an ML model of a learned potential predicts that amorphous S88Mg12 oxide has a ρ_mass of 2.88 g/cm³.
ML-r²SCAN predicts that a stack with a mixed oxide of samarium (75%) and niobium (25%) between amorphous SiO2 and amorphous HfO2 (remark: a learned potential made the glass; this method failed a lab check; the HfO2 is largely crystalline) has a Vt shift of -0.357 V.
ML-HSE06 predicts that Co substituting for O (Co(O)) in orthorhombic GeNbO4 (space group Pna2_1, orthorhombic) (remark: further charges may be stable) has an acceptor ionization energy (0/−) of 1.88 eV.
ML-r²SCAN+rVV10 with HSE06 band edges gives Pnma BeAl2O4(010) on Fd-3m Si(111) a ΔEv (BeAl2O4 relative to Si) of -4.83 eV.
ML-r²SCAN+rVV10 with HSE06 band edges predicts that R-3m CuGaO2(01-12) on Fm-3m PbSe(110) has a ΔEv (CuGaO2 relative to PbSe) of -0.79 eV.
ML-r²SCAN predicts that the VNi2/N-terminated diamond (110) interface has a γ_int of 4.78 J/m2.
ML-r²SCAN+rVV10 gives 1L platinum diselenide in contact with antimony (0001) a Wad (unrelaxed) of 0.27 J/m2.
ML-r²SCAN gives trigonal AcZrSbO6 (space group P-31c, trigonal) (remark: without LO-TO splitting) a highest-frequency Γ mode without LO–TO splitting of 679 cm⁻¹.
ML-PBE0 gives trigonal ScZrNbO6 (space group P312, trigonal) a total (electronic + ionic) dielectric constant of 53.6.
ML-r²SCAN gives cubic Sc3TiCo2 (space group Fd-3m, cubic) a ΔHf of -0.15 eV per atom.
an ML model of a dielectric-dependent hybrid+SOC predicts that the potassium tantalate/LaAl0.5Ga0.5O3 heterojunction (substrate: NaTaO3(001)) (remark: this method failed a lab check) has a ΔEv (KTaO3 relative to LaAl0.5Ga0.5O3) of -0.24 eV.
ML-r²SCAN+rVV10 gives a neutral Se monovacancy (V(Se)) in tetragonal Na4ZrSe4 (space group I-42m, tetragonal) (under selenium-rich conditions) an E_f of 4.49 eV.